# Values estimated by a neural network for possibly hypothetical materials (not first-principles results)

We ran ML-r2SCAN on ScGa on diamond(111) and found that its interface energy per unit area is 2.51 J m⁻².
We ran ML-r2SCAN on the SiGe(110)/Y<sub>3</sub>Si<sub>5</sub> interface and found that its interface energy per unit area is 0.62 J m⁻².
We ran ML-r2SCAN on PdSb2 on InGaP2(001) and found that its interface energy per unit area is 0.82 J m⁻².
When the InAs(001)/HfC interface is calculated with ML-r2SCAN, the interface energy per unit area is 0.83 J m⁻².
When the GaSb(001)/Eu interface is calculated with ML-r2SCAN, the interface energy per unit area is -3.28 J m⁻².
We ran ML-r2SCAN on the GaAs(110)/MoP interface and found that its interface energy per unit area is 1.42 J m⁻².
When the In<sub>2</sub>AsP(110)/LaSi interface is calculated with ML-r2SCAN, the interface energy per unit area is -0.78 J m⁻².
When the AlSb(110)/HfN interface is calculated with ML-r2SCAN, the interface energy per unit area is 1.13 J m⁻².
When the ZnSe(001)/Nb<sub>6</sub>C<sub>5</sub> interface is calculated with ML-r2SCAN, the interface energy per unit area is 0.85 J m⁻².
We ran ML-r2SCAN on the InAs(001)/Ru<sub>2</sub>Si interface and found that its interface energy per unit area is 1.15 J m⁻².
We ran ML-r2SCAN on the diamond(111)/Mg<sub>5</sub>Ga<sub>2</sub> interface and found that its interface energy per unit area is 3.09 J m⁻².
When ZrGa on BeTe(001) is calculated with ML-r2SCAN, the interface energy per unit area is 0.27 J m⁻².